# Properties predicted by machine learning for known or invented materials

orthorhombic Rh4Pd4Hf3 [Immm], neutral Hf vacancy (V_Hf), Hf-rich regime; ML-DFT-r2SCAN; formation enthalpy 4.4 eV
rhombohedral In4MgCuS8 [R3m], neutral Mg vacancy (V_Mg), Mg-rich regime; ML-DFT-r2SCAN; formation enthalpy 5.2 eV
monoclinic Cd4Ca6Te3As4S [Cm], neutral Te vacancy (V_Te), Te-rich regime; ML-r2SCAN+rVV10; formation enthalpy 3.5 eV
orthorhombic gadolinium scandate, neutral Gd vacancy (V_Gd), Gd-rich regime; ML-DFT-r2SCAN; formation enthalpy 13.1 eV
cubic Ge3NF3 [Pm-3m], neutral F vacancy (V_F), F-rich regime; ML-DFT-r2SCAN; formation enthalpy 3.8 eV
monoclinic BiGa2Zr3Se6 [C2/m], neutral Se vacancy (V_Se), Se-rich regime; ML-r2SCAN+rVV10; formation enthalpy 3.2 eV
trigonal PoSe2 [P-3m1], neutral Se vacancy (V_Se), Se-rich regime; ML-DFT-r2SCAN; formation enthalpy 1.2 eV
orthorhombic InBaAg2F7 [Imma], neutral F vacancy (V_F), F-rich regime; ML-DFT-r2SCAN; formation enthalpy 4.0 eV